# Properties predicted by machine learning for known or invented materials

When AgMg2GaS4 [I-42m] is calculated with ML-DFT (r2SCAN), the mean κ_lat at 300 K with no phonon–isotope scattering (r2SCAN phonon BTE) is 3 W/m-K. When Ag2F (01-11) on top of MgI2 (0001) is calculated with ML-r2SCAN+rVV10 with HSE06 band edges (remark: this method failed a lab check), the Schottky barrier to the conduction band is 1.3 eV. We ran ML-DFT (r2SCAN) on CsTiBO4 [F-43m] and found that its ΔE_f is -2.8 eV per atom. We ran ML-DFT (r2SCAN) on the point defect V_Ag^0 in Ag2CdGeTe3S [P4/nmm] (Ag-rich) and found that its defect formation enthalpy ΔH_f is 0.2 eV. We ran ML-r2SCAN+rVV10 on amorphous Si21.9La8.3Zr4.5O65.3 (remark: a learned potential made the glass) and found that its Young's modulus E is 74 GPa. When TiAl3 on a GaP (001) substrate is calculated with ML-r2SCAN with HSE06 band edges (remark: this method failed a lab check), the Schottky barrier to the conduction band is 1.0 eV. When Au2HfO5 [Pmn21] is calculated with ML-DFT (r2SCAN), the estimated E_gap is 1.3 eV. We ran an ML model of a dielectric-dependent hybrid with spin–orbit coupling on the Ca0.5Pb0.5Zr0.75Hf0.25O3/PbTiO3 heterojunction, strained to SrZr0.5Sn0.5O3 (001) (remark: this method failed a lab check) and found that its valence band offset ΔE_v (positive if lower in PbTiO3) is -0.1 eV. We ran ML-DFT (r2SCAN) on the (101) surface of Gd3Ti3N3O4 [Pmmm] and found that its vacuum work function is 2.6 eV. When the (101) surface of Hf2Pt2InBi [I-42d] is calculated with ML-DFT (r2SCAN), the surface energy is 1.6 J/m2. We ran ML-DFT (r2SCAN) on the (011) surface of WFe [Pmma] and found that its surface energy is 2.9 J/m2. When the point defect V_As in CaSiAsP [Cc] is calculated with ML-r2SCAN with HSE06 band edges (remark: further charges may be stable), the (0/−) CTL above the VBM is 1.1 eV. When amorphous Al14.6Hf13.8La10O56.1N5.5 is calculated with ML-DFT (r2SCAN) (remark: a learned potential made the glass), the static k value is 17. When the Nb0.7Ga0.3O2.2/4H-SiC interface is calculated with ML-r2SCAN with hybrid band edges (remark: a learned potential made the glass; this method failed a lab check), the electron injection barrier is 0.0 eV. We ran ML-DFT (r2SCAN) on ScNbNi2 [P-3] and found that its ΔE_f is -0.3 eV per atom. When a Pb3Ti electrode on HfO2 is calculated with ML-DFT (r2SCAN) (remark: a learned potential made the glass; this method failed a lab check), the eWF is 3.8 eV.